Machine-learning estimates, not calculations

Calculations on the Ta_W-K_i complex in 2H-WS2 (space group P63/mmc) with ML-estimated HSE06 yield a binding energy (positive if they attract) (Ta_W(-1) + K_i(+1) → Ta_W–K_i(0)) of 0.47 eV.
Calculations on a Cu atom at an interstitial site next to interstitial Cu in monoclinic HfO2 with estimated HSE06 yield a reaction energy gain for Cu_i(+1) + Cu_i(+1) → Cu_i–Cu_i(+2) of 0.14 eV.
With estimated HSE06, we obtain for niobium replacing a lanthanum atom beside carbon replacing an oxygen atom in hexagonal La2O3 a pair binding energy at total charge 0 of 2.08 eV.
Calculations on As on Si's site next to interstitial Cu in low quartz (SiO2) with surrogate HSE06 yield a complex binding energy, As_Si(-1) + Cu_i(+1) → As_Si–Cu_i(0) of 2.2 eV.
Calculations on a complex of the Ti_Al substitutional defect and a single Ca atom replacing Al at nearest-neighbour separation in theta-Al2O3 with ML-predicted HSE06 yield a binding energy, neutral complex from neutral partners of 3.55 eV.
With ML-predicted HSE06, we obtain for Ti substituting for Ga in the first coordination shell of one Zn atom in place of a host Ga atom in zinc-blende GaAs (space group F-43m) a binding energy in the neutral charge state of 1.01 eV.
Calculations on As on N's site next to interstitial F in wurtzite GaN with ML-estimated HSE06 yield a complex binding energy with E_F at the valence band's top of 1.68 eV.
With surrogate HSE06, we obtain for substitutional Ge on the Zn site next to an interstitial Zn atom in wurtzite ZnO a pair binding energy at total charge +4 of -1.79 eV.
With ML-predicted HSE06, we obtain for the Ga_C-Li_i complex in 4H-SiC an energy released by the reaction Ga_C(+1) + Li_i(+1) → Ga_C–Li_i(+2) of 0.24 eV.
With surrogate HSE06, we obtain for Be on Si's site next to F on O's site in Si2N2O (space group Cmc21) a pair binding energy at total charge +1 of 1.5 eV.
Calculations on the 1NN complex of the Na interstitial with an extra Li atom between lattice sites in diamond cubic Si (space group Fd-3m) with ML-estimated HSE06 yield a complex binding energy for total charge +2 of -0.33 eV.
With ML-predicted HSE06, we obtain for the first-neighbour pair formed by O occupying one F site and one In atom in place of a host Ca atom in CaF2 (space group Fm-3m) a binding energy (positive if they attract) (In_Ca(-1) + O_F(-1) → In_Ca–O_F(-2)) of -0.1 eV.